Calculated results with some random noise added

* monoclinic HfO2 in P21/c, Ba on Hf's site next to F on O's site: approximate HSE (remark: the host may rearrange around Ba_Hf–F_O(+2); a lower state of Ba_Hf–F_O(+2) may be missing; the host may rearrange around Ba_Hf–F_O(+1)) transition level above valence band (+2/+1) 0.75 eV
* alpha-Al2O3 in R-3c, Ge on Al's site next to Zn on Al's site: approximate HSE transition level above valence band (0/-2) 6.15 eV